# Predictions of a model fitted to DFT (not simulated directly)

With ML-r²SCAN+rVV10 with HSE06 band edges, we obtain for the HfSiS/single-layer tin selenide contact (remark: this method failed a lab check) an electron barrier of 1.30 eV.